Estimates from a network trained on simulations for possibly hypothetical materials (not first-principles results):

* CuSTe in Pnma, (100) slab: ML-r²SCAN isotropic part of the surface stress tensor (positive for tension) 0.30 N/m
* BiAs2 in P-3m1, neutral Bi vacancy: ML-r2SCAN+rVV10 vacancy-induced change in total magnetic moment -0.001 μ_B
* Y2SeS2 in Cc: ML-r2SCAN+rVV10 upper limit of the phonon spectrum 341 cm⁻¹
* Li5ScO4 in Pmmn: ML-r²SCAN theoretical density 2.40 g/cm³